Estimated by a model fitted to DFT

Calculations on the Pt_Si-Be_i complex in 3C-SiC with ML-HSE06 (remark: shallow levels aren't counted) yield a thermodynamic charge transition level (+1/0) from the valence band of 0.82 eV.